Calculated results with some random noise added

Task: estimate the approximate HSE06 result for a complex of titanium on the hafnium site and yttrium replacing a hafnium atom in monoclinic HfO2.
Answer: binding energy (Fermi level at the conduction band's bottom) -0.62 eV